Predictions of a model fitted to DFT for possibly hypothetical materials (not calculations):

Q: What does ML-r²SCAN+rVV10 give for amorphous W37Ga28Al27Zn8 oxide (remark: a learned potential made the glass)?
A: The average cation coordination number is 4.65.